ML estimates for known or invented materials.

Li2LaGdF8 (space group I-4) by ML-r²SCAN shifted to the HSE06 gap → predicted onset–gap separation (E_onset − E_gap) 0.10 eV
BaPb(OH)6 (space group P21/c) by ML-r2SCAN → elastic tensor component C11 73 GPa
MgBi2F8 (space group C2/m) by ML-r2SCAN → intensity of the strongest IR band 767 km/mol
PaLiBr6 (space group C2/m) by ML-r²SCAN+rVV10 → predicted minimum direct band gap with spin-orbit coupling 1.9 eV
BaBeInSi3Ni2 (space group Pm) by ML-r2SCAN → total DOS at the Fermi energy 0.30 per eV per atom
Rb3ZnTaO3Cl4 (space group Pnma) by ML-r²SCAN+SOC → CB spin splitting 0 meV
carbon disulphide (CS2) (space group P63/mmc) by ML-r²SCAN+rVV10 shifted to the HSE06 gap → predicted onset–gap separation (E_onset − E_gap) 0.36 eV
PaSe (space group Fm-3m) by ML-r²SCAN+rVV10 → energy of the lowest plasmon mode 15 eV
YMg(111)/AcCl3(11-20) junction by ML-r²SCAN+rVV10 → closest atomic contact across the interface 2.6 Å
Ga5Ag2Mg5 (space group C2/m) by ML-r2SCAN → maximum Drude plasma frequency 6.7 eV
Zn2Mn (space group P4/mmm) by ML-r2SCAN → largest local spin moment inside an integration sphere 3.7 Bohr magnetons
WCrLa2S4 (space group Pmm2) by ML-r2SCAN → interband imaginary permittivity ε″ at 1.25 eV 9
Al3LiKCsF12 (space group I-4m2) by ML-r2SCAN → SOC-corrected cohesive energy 5.1 eV per atom
Sc4C3(110)/cubic PbTiO3(110) heterojunction by ML-r²SCAN+rVV10 with HSE06 band edges → CBO (Sc4C3 − PbTiO3) 0.9 eV
C9H6FNO3As (space group P-1) by ML-r²SCAN+rVV10 shifted to the HSE06 gap → Δn (long-wavelength limit) 0.4
SnSmSr2Se3F5 (space group P-1) by ML-r2SCAN → elastic tensor component C66 29 GPa